Surrogate-model predictions

According to estimated r²SCAN+rVV10, a tetragonal cobalt distannide (101)/body-centered cubic molybdenum(100) stack has a work of separation of 3.6 J/m².
At the estimated r²SCAN+rVV10 level, Pm-3m ThRh3(111) on P63/mmc Ti2GaN(0001) shows a work of separation of 5.17 J/m².
According to estimated r²SCAN+rVV10, P6/mmm ThNi2(10-11) on Fm-3m Pt(100) has a work of separation of 4.66 J/m².
According to estimated r²SCAN+rVV10, I41md NbP(101) on P63/mmc K3P(0001) (remark: this method failed a lab check: work of separation) has a work of separation of 0.87 J/m².